A machine-learned model estimated all of the following values to approximate the stated functional; they are not calculations or measurements. Some random noise has been added.

The table lists the estimated r2SCAN bulk-to-interface transfer energy (dopant energy at the best interface site minus that in the semiconductor) for substitutional In at an interface site in the W (bcc)/SiGe(110) stack (remark: an idealized interface) as about -0.6 eV.
The estimated r2SCAN solute segregation energy (energy with the dopant at its preferred interface site less that with it in the semiconductor) for an interface between Ta2Ni (relaxed from COD 1524530) and Si(100) containing interstitial H (remark: an idealized interface) is about -1.11 eV.
For the segregation energy (final minus initial energy as the dopant leaves the semiconductor interior for the best interface site) for a single Sc interstitial at the buried interface of Ni3Si-covered Ge(100) (remark: an idealized interface), the estimated r2SCAN value is -2.76 eV.
The short answer is that the estimated r2SCAN relaxed separation work for the Pd(111)/ZnO(11-20) (wurtzite type) boundary decorated with 1/4 ML of O (remark: not checked against measurements) is 0.9 J m⁻².
